Properties predicted by machine learning for possibly hypothetical materials (not calculations):

## C7H8MnN4O3 (P-1), (010)-oriented surface
ML-DFT (r2SCAN) results
adsorption energy E_ads of H at the r2SCAN level: 0.5 eV

## Al1 Au1 Th1 (P-62m), (11-21)-oriented surface
an ML model of the study of adsorption in HSE06+D4 (starting from r2SCAN's structures) results
energy of adsorption of hydrogen from D4-corrected HSE06: -0.9 eV

## Ga4 Mg8 Sr1 (I4/mmm), (103)-oriented surface
an ML model of the study of adsorption in HSE06+D4 (starting from r2SCAN's structures) results
energy of adsorption of hydrogen from D4-corrected HSE06: -0.4 eV

## Zr2CuAs4 (P-4m2), (112) surface
ML-RPBE results
DFT-RPBE adsorption energy E_ads of C: 3.2 eV